Surrogate-model predictions

tetragonal TiAlN2(001) [rock salt (100)] deposited on monoclinic As2Te3(001); estimated r2SCAN+rVV10 (remark: this method failed a lab check: work of separation); work per unit area to separate the interface into two free surfaces: 1.47 J/m²
hexagonal YGa2(10-11) deposited on orthorhombic PdGe(111); estimated r2SCAN+rVV10; work per unit area to separate the interface into two free surfaces: 2.31 J/m²
fcc Ag(111) deposited on orthorhombic ZrPtGe(100); estimated r2SCAN+rVV10; work per unit area to separate the interface into two free surfaces: 2.56 J/m²
interface between Pd(001) and Mo-ended A15-structured Mo3Si(110); estimated r2SCAN+rVV10 (remark: this method has passed no lab check, and failed one on pairs that react); reversible work per unit area to separate the interface into two free surfaces: 4.7 J/m²